Surrogate-model predictions for materials that may not exist

When a-NbSrAlOx (Nb:Sr:Al = 57:23:20) is calculated with ML-r2SCAN with HSE06's shift (remark: a learned potential made the glass; this method failed a lab check), the estimated Tauc gap is 4.49 eV.
When the (1 1 0) Si₄Cu₅ surface [P4/ncc] is calculated with ML-RPBE, the adsorption energy of H by RPBE is -0.24 eV.
We ran ML-r2SCAN+rVV10 on NbWSe₄ [P6̄m2] and found that its plasma frequency is 1.54 eV.
We ran ML-r2SCAN+D3 on a-Si–Te–Se (45 at.% Si, 7 at.% Te and 48 at.% Se) (remark: a learned potential made the glass) and found that its formation energy is -0.26 eV/atom.
We ran ML-r2SCAN+rVV10 on the (010) surface of Ge2Se [Cmcm] and found that its ionization potential is 4.83 eV.
When a-Hf-B-O-N (cation ratio Hf:B = 67:33, N/(N+O) = 0.34) is calculated with ML-r2SCAN+rVV10 (remark: a learned potential made the glass), the Young's modulus is 139 GPa.
We ran ML-r²SCAN on amorphous Fe70B18Nb7P5 (remark: a learned potential made the glass) and found that its formation energy is -0.02 eV/atom.
We ran ML-HSE06 on C₅H₅AgN₂O₄ [C2/c] and found that its estimated band gap is 3.40 eV.
We ran ML-r2SCAN+U on Ca₉Ta₃Ti₈Cr₄Bi₂O₄₃ [P3̄m1] and found that its bulk modulus is 180 GPa.
We ran ML-r2SCAN+rVV10 with HSE06 band edges on the trigonal MgI₂(0001)/spinel ZnAl₂S₄(110) heterojunction and found that its valence offset (film less substrate) is 0.49 eV.
We ran ML-r²SCAN on the (101̄2) Sc₂NS surface [P6₃/mmc] and found that its surface energy is 1.45 J/m².
When a-In–Sb–S (10 at.% In, 5 at.% Sb and 85 at.% S) is calculated with ML-r2SCAN+rVV10 (remark: a learned potential made the glass), the Young's modulus is 15.7 GPa.
When the (0 0 1) MgPSe surface [P2₁/c] (from the bulk band edges) is calculated with ML-r²SCAN, the ionization potential is 5.31 eV.
We ran ML-r2SCAN with HSE06 band edges on LaH2 on CdS(0001) (remark: this method failed a lab check) and found that its electron barrier is -0.38 eV.
When Ba₁₆Pa₇TaO₄₀ [P2₁/m] is calculated with ML-r2SCAN and HSE06, the static permittivity is 23.5.
We ran ML-r²SCAN on P₁₅H₃₈C₁₅O₆ [Imm2] and found that its static permittivity is 4.17.
We ran ML-HSE06 on a learned potential's paths on strontium vacancy (V_{Sr}) diffusion in SrScBSe₄ [C2/m] (ion charge: 2, path: the easiest) and found that its migration barrier is 0.92 eV.
We ran ML-r2SCAN+rVV10 on Rh(111) on HfC(110) (rock salt structure) (remark: this method failed a lab check) and found that its work of separation is 5.07 J/m².
We ran ML-r²SCAN on W3Pd on amorphous HfSiO4 (remark: a learned potential made the glass; this method failed a lab check) and found that its effective work function is 4.39 eV.
We ran ML-r²SCAN on ZrRh₄Al₃ [R3̄m] and found that its energy of formation is -1.05 eV per atom.
We ran ML-r²SCAN on amorphous aluminum tin oxide (Sn/(Al+Sn) = 0.04) (remark: a learned potential made the glass) and found that its static dielectric constant is 8.9.
When the (100) surface of BeSiN2 [Pna21] is calculated with ML-r²SCAN, the ionization potential is 5.89 eV.
When the V_{Sb}× defect in TiSb₃S₆ [P6₃22] (Sb-rich regime) is calculated with ML-r²SCAN, the defect formation energy is 0.28 eV.
We ran ML-HSE06 on the V_{O} defect in lutetium oxide [Ia3̄] (remark: further charges may be stable) and found that its transition level above valence band (+1/0) is 3.94 eV.
We ran an ML model of a dielectric-dependent hybrid+SOC on the K₀.₅Ag₀.₅TaO₃/Ba₀.₅Pb₀.₅Hf₀.₇₅Ti₀.₂₅O₃ heterojunction, strained to GdScO₃ (001) (remark: this method failed a lab check) and found that its electron barrier from the first layer into the second is 0.51 eV.
When CaZrGeO₅ [P1̄] is calculated with ML-r2SCAN+rVV10, the hole mass is 3.19 m_e.
When the (0 1 2) K₃SbAs₂Se₅S₂ surface [P1̄] (from the bulk band edges) is calculated with ML-HSE06, the ionization potential is 5.27 eV.
When the cubic TiN(100)/rhombohedral CdCl₂(0001) interface is calculated with ML-r2SCAN+rVV10 with HSE06 band edges (remark: this method failed a lab check), the electron barrier is -0.01 eV.
When ThMg₅Au₂ [I4/mmm] is calculated with ML-r²SCAN, the shear modulus is 30.1 GPa.
When HfNb₃B₂ [R3̄c] is calculated with ML-r²SCAN, the shear modulus is 96 GPa.
When BaCaBi4O8 [R3m] is calculated with ML-r²SCAN, the estimated band gap is 1.60 eV.
When the (1 0 1) silver bismuth sulfide surface [Pnma] (from the bulk band edges) is calculated with ML-r²SCAN, the ionization potential is 5.23 eV.